Estimates, from a fitted model

For each compound: ML-estimated lattice parameter a [Angstrom]; ML-estimated melting point [kelvins]; ML-estimated volume per atom [Å³ per atom]; ML-estimated heat of formation [eV/atom]
HgSbF6 (R-3): 6.20 599 15.9 -2.04
Rh<sub>3</sub>Co (#166): 3.15 1864 13.2 0.00
Nb<sub>0.037</sub>Mo<sub>0.963</sub> (#229): 3.35 2785 15.5 -0.02
Be<sub>2</sub>SrNaB<sub>2</sub>O<sub>6</sub>F (#176): 6.5 1487 10.5 -3.02
DyO9Sr3Ta2 (P63/mmc): 6.29 2432 14.1 -3.44
CoGaCa<sub>3</sub>O<sub>6</sub> (#167): 9.1 1853 11.6 -2.64
Mn<sub>3</sub>K<sub>2</sub>C<sub>12</sub>O<sub>18</sub> (#191): 7.8 858 12.7 -1.36
ScMnRbF<sub>6</sub> (#227): 9.4 1198 15.5 -3.58
GdCoLa<sub>2</sub>O<sub>6</sub> (#148): 6.25 2235 13.3 -3.19
CdZrPd2Sb2 (I-42d): 6.9 1282 21 -0.68
Na<sub>0.467</sub>K<sub>0.467</sub>Li<sub>0.066</sub>Nb<sub>0.96</sub>Ta<sub>0.04</sub>O<sub>3</sub> (#99): 4.40 1496 12.9 -2.74
RhTa (#194): 2.91 2494 15.4 -0.49
Eu<sub>0.2</sub>Sr<sub>0.8</sub>O (#225): 7.2 2278 17.1 -3.12
In0.68Dy0.32B2 (P6/mmm): 4.62 2008 11.4 -0.28
Co<sub>2.9</sub>Al<sub>0.1</sub>O<sub>4</sub> (#227): 8.4 1893 9.4 -1.42
CoMnLiO<sub>3</sub> (#174): 4.88 1451 9.6 -1.85
Au<sub>0.97</sub>Cu<sub>0.03</sub> (#225): 5.37 1298 16.8 0.02
Er<sub>2.7</sub>RhMg<sub>2.3</sub> (#216): 11.1 1149 24 -0.41
CoCrAlLaCa (#221): 5.77 1077 22 -0.18
K<sub>2</sub>GeBr<sub>6</sub>O<sub>18</sub> (#148): 9.2 574 15.8 -0.42
GaPdNb (#216): 6.25 1542 16.5 -0.46
Ba5Dy8Ni4O21 (I4/m): 7.2 2250 14.0 -3.11
Ba<sub>0.3792</sub>Mn<sub>0.6188</sub>In<sub>0.914</sub>Ag<sub>0.088</sub> (#221): 5.77 1139 26 -0.25
Ti<sub>4</sub>Gd<sub>2</sub>Ba<sub>6</sub>S<sub>17</sub> (#194): 7.6 1577 24 -2.05
MnCoORh (#216): 3.88 1546 11.8 -0.86
Ga23O4 (Pm-3n): 7.3 646 19.1 -0.46
Y<sub>4</sub>Ba<sub>3</sub>O<sub>9</sub> (#146): 6.27 2332 16.9 -3.55
In<sub>2</sub>W<sub>2</sub>CeC (#123): 5.22 1767 18.7 -0.22
CsNa2NiO2 (I4/mmm): 5.59 1061 18.6 -1.32
InNi<sub>2</sub>Li (#225): 5.97 1270 13.4 -0.24
Y<sub>2</sub>Al<sub>6</sub>Si<sub>4</sub>Au (#166): 4.12 1309 19.7 -0.47
Sc<sub>0.42</sub>Lu<sub>0.58</sub>AuSn (#216): 6.5 1581 23 -0.85